Machine-learning estimates, not calculations

orthorhombic Nb₃B₄(101) covered by tetragonal ZrH₂(101) / ML-r2SCAN+rVV10 / work of separation W_sep: 3.22 J m⁻²
orthorhombic PbO(100) covered by tetragonal BaHBr(001) / ML-r2SCAN+rVV10 / work of separation W_sep: 0.19 J m⁻²
P-3m1 NiTe2(0001) on P21/c MoO2(100) / ML-r2SCAN+rVV10 / work of separation W_sep: 0.58 J m⁻²
tetragonal MnAl(001) covered by cubic LaMg₂(100) / ML-r2SCAN+rVV10 / work of separation W_sep: 2.63 J m⁻²
cubic KMgH₃(100) covered by cubic BeTe(100) / ML-r2SCAN+rVV10 / work of separation W_sep: 1.09 J m⁻²
Fd-3m Ca2Nb2O7(110) on P-3m1 Pr2O2Se(0001) / ML-r2SCAN+rVV10 / work of separation W_sep: 0.91 J m⁻²
monoclinic BiS₂(110) covered by cubic TmIn₃(110) / ML-r2SCAN+rVV10 (remark: this method failed a lab check: work of separation) / work of separation W_sep: 1.65 J m⁻²
cubic NdN(100) covered by cubic Au(111) / ML-r2SCAN+rVV10 (remark: this method failed a lab check: work of separation) / work of separation W_sep: 1.68 J m⁻²
BaO(110) (rock salt structure) with a Ga(010) overlayer / ML-r2SCAN+rVV10 (remark: this method failed a lab check: a work of adhesion's change between two substrates) / work of separation W_sep: 1.29 J m⁻²
tetragonal Na₂HgO₂(001) covered by orthorhombic Hf₃AlN(021) / ML-r2SCAN+rVV10 (remark: this method failed a lab check: work of separation) / work of separation W_sep: 2.45 J m⁻²
tetragonal BaTe₂(112) covered by orthorhombic Cu₂MgSiSe₄(110) / ML-r2SCAN+rVV10 / work of separation W_sep: 0.63 J m⁻²
cubic MgS(100) covered by orthorhombic ScSi(111) / ML-r2SCAN+rVV10 (remark: this method failed a lab check: work of separation) / work of separation W_sep: 0.54 J m⁻²
tetragonal KN₃(100) covered by rhombohedral InSe(0001) / ML-r2SCAN+rVV10 / work of separation W_sep: 0.22 J m⁻²
orthorhombic Ca₃SiO(001) covered by cubic HoTl(110) / ML-r2SCAN+rVV10 (remark: this method failed a lab check: work of separation) / work of separation W_sep: 1.3 J m⁻²
I-42m V3S(110) on Fm-3m Li3Sb(110) / ML-r2SCAN+rVV10 (remark: this method failed a lab check: work of separation) / work of separation W_sep: 1.32 J m⁻²
Fm-3m TiN(100) on I4/mcm KN3(001) / ML-r2SCAN+rVV10 (remark: this method failed a lab check: work of separation) / work of separation W_sep: 0.56 J m⁻²